Output of a DFT surrogate for known or invented materials (not simulated directly).

Within ML-r2SCAN+rVV10 with HSE06 band edges, a tetragonal ZrSiS (001) contact to SiC (111)B (F-43m) (remark: this method failed a lab check) is found to have a Schottky barrier Φ_n of 0.94 eV.

Within ML-DFT-r2SCAN, the (001) face of LiO₂Sm [Pnma, No. 62] (from the bulk band edges) (remark: 4f levels left out) is found to have an ionisation energy of 6.12 eV.

yttrium orthovanadate (YVO₄) [P4/nnc, No. 126] was studied in ML-DFT-r2SCAN, where its average linear thermal expansion coefficient at 300 K equals 5.8 ppm/°C.

Within ML-r2SCAN with HSE06 band edges, VB on Si(001) (remark: this method failed a lab check) is found to have a Schottky barrier Φ_n of 0.51 eV.